Lu3Si–ZrO2 interface, with 2 O/nm² at the interface
functional: ML-DFT (r2SCAN)
remark: a learned potential made the glass; this method failed a lab check
effective work function (EWF): 3.50 eV

a-Al-La-Lu-O-N (cation ratio Al:La:Lu = 75:16:9, N/(N+O) = 0.5)
functional: ML-DFT (r2SCAN)
remark: a learned potential made the glass
static dielectric constant: 13.5

CaMgB2O5 (#14)
functional: ML-GW (G0W0 from r2SCAN)
estimated band gap: 8.50 eV

NbN/CdSe(10-10)
functional: ML-DFT (r2SCAN)
γ_int: 0.23 J/m²

a-Si-Al-Y-O-N (cation ratio Si:Al:Y = 70:23:7, N/(N+O) = 0.37)
functional: an ML model of a learned potential
ρ: 2.91 g/cm^3

platinum monoboride (#141), (110) surface
functional: ML-DFT (r2SCAN)
DFT-r2SCAN adsorption energy of atomic chlorine: -1.27 eV

Fr2AgAlF6 (#225)
functional: ML-DFT (r2SCAN)
mh: 9.3 mₑ

Hf5Sn3/Si(110), with segregated C
functional: ML-r2SCAN with HSE06 band edges
remark: this method failed a lab check
n-SBH: 0.44 eV

InSb2S4Cl (C2/m), Ho on Sb's site, in the growth that favours it most
functional: ML-r2SCAN+rVV10 with HSE06 band edges
remark: further charges may be stable
formation energy with the Fermi level at midgap: 0.72 eV

KGe3Te4 (#141)
functional: ML-r2SCAN+rVV10
elastic shear modulus: 14.4 GPa

In3Co13Ge3Ir13 (Pm-3m)
functional: ML-DFT-PBEsol
bulk resistivity at room temperature: 33.2 micro-ohm cm

Sr5(VO4)3Br (#47)
functional: ML-DFT (r2SCAN)
electron effective mass: 9.0 mₑ